Estimates from a network trained on simulations for real and hypothetical materials (not simulated directly).

Calculations on cubic CsF(110) grown on cubic InSb(100) with ML-r2SCAN+rVV10 with HSE06 band edges yield a valence band step from the substrate to the film of -4.76 eV.

With ML-r2SCAN+rVV10 with HSE06 band edges, we obtain for tetragonal Cu2ZnGeS4(103) grown on orthorhombic GeF2(100) a valence band step from the substrate to the film of 1.56 eV.

With ML-r2SCAN+rVV10 with HSE06 band edges, we obtain for rhombohedral CsICl2(01-12) grown on tetragonal Cu2ZnSiTe4(103) a valence band step from the substrate to the film of -1.67 eV.

With ML-r2SCAN+rVV10 with HSE06 band edges, we obtain for orthorhombic BaAu2P4(001) grown on hexagonal ZnO(11-20) a valence band step from the substrate to the film of 2.14 eV.

With ML-r2SCAN+rVV10 with HSE06 band edges, we obtain for cubic LaAlO3(110) grown on orthorhombic Ba2ZnAs2(110) a valence band step from the substrate to the film of -4.07 eV.

Calculations on cubic Mg2Si(111) grown on t-ZrO2(100) with ML-r2SCAN+rVV10 with HSE06 band edges yield a valence band step from the substrate to the film of 4.33 eV.

With ML-r2SCAN+rVV10 with HSE06 band edges, we obtain for monoclinic NdPO4(001) grown on tetragonal La2O2Te(101) (remark: 4f levels left out) a valence band step from the substrate to the film of -4.03 eV.

Calculations on hexagonal perovskite Ba5Nb4O15(0001) grown on anti-K2NiF4-type Ca4Bi2O(001) with ML-r2SCAN+rVV10 with HSE06 band edges yield a valence band step from the substrate to the film of -4.25 eV.